Calculated results with some random noise added

4H-silicon carbide [P63mc, hexagonal], boron–magnesium complex (B_{C}–Mg_{Si})
functional: approximate HSE
remark: B_C–Mg_Si can rearrange into a lower defect
association energy ((B_{C}–Mg_{Si})′ from B_{C}′ + Mg_{Si}^{×}, energy released on pairing): 1.3 eV

rhombohedral lanthanum aluminate, calcium–vacancy complex (Ca_{La}–V_{La})
functional: approximate HSE
remark: the host may rearrange around Ca_La–v_La(0)
association energy ((Ca_{La}–V_{La})^{×} from Ca_{La}^{×} + V_{La}^{×}, energy released on pairing): 1.29 eV

wurtzite beryllium oxide, fluorine–hydrogen complex (F_{O}–H_{i})
functional: approximate HSE
association energy (neutral defects, energy released on pairing): 5.71 eV

monoclinic zirconia, carbon–fluorine complex (C_{O}–F_{i})
functional: approximate HSE
remark: C_O–F_i(-1) can rearrange into a lower defect; the host may rearrange around C_O–F_i(-1); C_O–F_i can rearrange into a lower defect
E(-/3-) - E_VBM: 4.01 eV

β-silicon nitride, iron diffusing interstitially, 1+ charge state, unpaired electrons: 3
functional: approximate r²SCAN
migration barrier along [0 0 1]: 0.6 eV

monoclinic gallium oxide, magnesium–vacancy complex (Mg_{Ga}–V_{Ga})
functional: approximate HSE
remark: Mg_Ga–v_Ga can rearrange into a lower defect; v_Ga can rearrange into a lower defect
association energy ((Mg_{Ga}–V_{Ga})′′ from Mg_{Ga}′ + V_{Ga}′, energy released on pairing): -0.5 eV

aluminum (Al), silver–vacancy pair moving on the aluminum sublattice
functional: approximate r²SCAN
migration barrier for 3D diffusion: 0.75 eV

aluminum nitride (AlN), calcium–gallium complex (Ca_{Al}–Ga_{Al})
functional: approximate HSE
association energy (Fermi level at the valence band maximum, energy released on pairing): -0.15 eV

h-boron nitride [P63/mmc, hexagonal], boron–hydrogen complex (B_{N}–H_{i})
functional: approximate HSE
association energy ((B_{N}–H_{i})′ from B_{N}^{×} + H_{i}′, energy released on pairing): 2.35 eV

2H-WS2 [P63/mmc], C on S's site
functional: approximate HSE
E(-/2-) - E_VBM: 1.36 eV

gallium nitride (GaN), carbon–cadmium complex (C_{N}–Cd_{Ga})
functional: approximate HSE
association energy ((C_{N}–Cd_{Ga})^{••} from C_{N}^{•} + Cd_{Ga}^{•}, energy released on pairing): 2.93 eV

hafnium oxide (HfO2) [Pca21, orthorhombic], scandium–titanium complex (Sc_{Hf}–Ti_{Hf})
functional: approximate HSE
remark: the host may rearrange around Sc_Hf–Ti_Hf(+1); the host may rearrange around Sc_Hf(+1)
association energy ((Sc_{Hf}–Ti_{Hf})^{•} from Sc_{Hf}^{•} + Ti_{Hf}^{×}, energy released on pairing): 0.45 eV

bixbyite indium oxide, vanadium diffusing interstitially, 5+ charge state
functional: approximate r²SCAN
migration barrier for 3D diffusion: 0.97 eV

ordered zinc-blende In0.5Ga0.5As, cobalt diffusing interstitially, 1+ charge state, unpaired electrons: 2
functional: approximate r²SCAN
remark: The search reached its limit of time before it had tried every likely hop, so a lower path is likelier than usual
migration barrier within the (0 0 1) plane: 0.27 eV

rutile tin dioxide, antimony–zinc complex (Sb_{Sn}–Zn_{Sn})
functional: approximate HSE
association energy ((Sb_{Sn}–Zn_{Sn})^{••} from Sb_{Sn}^{•} + Zn_{Sn}^{•}, energy released on pairing): -0.52 eV

indium phosphide (InP), cadmium–cadmium complex (Cd_{In}–Cd_{In})
functional: approximate HSE
E(-/2-) - E_VBM: 0.67 eV